| formula | symmetry | method | me* [mₑ] |
|---|---|---|---|
| TlPH2Se2 | C2/m | ML-r²SCAN+rVV10 | 0.39 |
| RbK3Cl4 | Cmmm | ML-r²SCAN+rVV10 | 0.44 |
| SrCaSiSe4 | Pnma | ML-r²SCAN+rVV10 | 0.79 |
| triclinic C₁₀At₆Cl₄AlPSe₂ | P1̄ | ML-r²SCAN+rVV10 | 2.32 |
| monoclinic FeIn₂F₈ | C2/m | ML-r²SCAN+U | 0.47 |
| Ba4CoNiPo2O12 | P-1 | ML-r²SCAN+U | 0.52 |
| monoclinic CaMo₃O₁₀ | P2₁/c | ML-DFT (r2SCAN) | 2.42 |
| monoclinic Pb₂(PO₄)I | P2₁/c | ML-DFT (r2SCAN) | 0.62 |
| rhombohedral NpInMoPbBr₉ | R3m | ML-r²SCAN+U+rVV10 | 17.4 |
| orthorhombic Na₂CaGe₂O₆ | Fdd2 | ML-DFT (r2SCAN) | 0.45 |
| monoclinic Nb₄SiTe₂S₉O₇ | P2₁/c | ML-DFT (r2SCAN) | 3.1 |
| Rb3As2Se8 | P2/m | ML-r²SCAN+rVV10 | 0.90 |
| cubic thallic fluoride | Fd3̄m | ML-DFT (r2SCAN) | 0.37 |
| monoclinic BaSr₂Nb₆F₂₀ | C2/c | ML-DFT (r2SCAN) | 29 |
| C6H6Cl2AgNO3S | P21/c | ML-r²SCAN+rVV10 | 4.4 |
| monoclinic C₁₂H₁₀Na₂N₆P₂ | C2/c | ML-r²SCAN+rVV10 | 4.0 |
| Ba2CaSnTe4 | P2/m | ML-r²SCAN+rVV10 | 0.38 |
| orthorhombic bismuth cobaltate | Pnma | ML-r²SCAN+U | 5.1 |
| trigonal Cs₂ScGdO₄ | P3̄m1 | ML-DFT (r2SCAN) | 0.62 |
| rhombohedral Na₂CaMnCl₆ | R3 | ML-r²SCAN+U+rVV10 | 15.7 |
| orthorhombic Y₆CdAg₄Ge₃S₁₈ | Pnma | ML-r²SCAN+rVV10 | 1.03 |
| orthorhombic YVCu₂O₆ | Pnma | ML-r²SCAN+U | 6.6 |
| orthorhombic Fr₂TiSe₃ | Cmcm | ML-r²SCAN+rVV10 | 1.00 |
| C9H14N3O10S3Sm | P-1 | ML-r²SCAN+rVV10 | 9.4 |
| tetragonal AlCrMoO₆ | P4₂nm | ML-r²SCAN+U | 2.10 |
| hexagonal KAuBr₂F₂ | P6₃/mmc | ML-r²SCAN+rVV10 | 1.19 |
| monoclinic Cu(C₂O₄)Cl·3H₂O | P2₁/c | ML-r²SCAN+rVV10 | 14.6 |
| rhombohedral CaLaAsSe | R3m | ML-r²SCAN+rVV10 | 0.37 |
| Rb4P21I | Cmcm | ML-r²SCAN+rVV10 | 1.07 |
| monoclinic C₁₈H₃₂CdN₆O₈ | C2 | ML-r²SCAN+rVV10 | 6.5 |
| LaPrY3Sc3Te12 | Immm | ML-r²SCAN+rVV10 | 0.62 |
| tetragonal Ba₃RaO₄ | I422 | ML-r²SCAN+rVV10 | 0.56 |